Estimates for ideal, clean interfaces

With surrogate r2SCAN+rVV10, we obtain for La(001) bonded to WO3(010) (monoclinic tungsten trioxide structure) (remark: this method failed a lab check: a work of adhesion's change between two substrates) a work of separation of 3.28 J/m². With surrogate r2SCAN+rVV10, we obtain for HoHg(111) (Pm-3m) grown on HoMg(100) (Pm-3m) a work of separation of 2.32 J/m². With surrogate r2SCAN+rVV10, we obtain for I-43d Y2C3(100) on P-4m2 InGaP2(001) [zincblende (100)] (remark: this method failed a lab check: work of separation) a work of separation of 2.23 J/m². With surrogate r2SCAN+rVV10, we obtain for Fm-3m HfN(100) on I4/mcm Mo2B(101) a work of separation of 3.46 J/m². With surrogate r2SCAN+rVV10, we obtain for MgSb2O6(101) (P42/mnm) grown on ScNbO4(010) (P2/c) a work of separation of 1.09 J/m². With surrogate r2SCAN+rVV10, we obtain for Fe(110) bonded to Ni2Si(100) (Co2Si structure) (remark: this method has passed no lab check, and failed one on pairs that react) a work of separation of 4.31 J/m². With surrogate r2SCAN+rVV10, we obtain for CoGe2(110) (Cmce) grown on NaCl(110) (Fm-3m) (remark: this method failed a lab check: work of separation) a work of separation of 0.64 J/m². Calculations on HfB12(111) (Fm-3m) grown on Ho(0001) (P63/mmc) with surrogate r2SCAN+rVV10 yield a work of separation of 4.78 J/m².